compound	symmetry	functional	average imaginary part of the interband relative permittivity (800–2500 nm)
Ta2Rh3Sn	P-3m1	ML-r²SCAN	37
Y4Ni4Sc	C2/m, #12	ML-r²SCAN	38
Ba2Tl2BiP	P-6m2, #187	ML-r²SCAN+rVV10	10
LaY2InN	P4/mmm, #123	ML-r²SCAN	12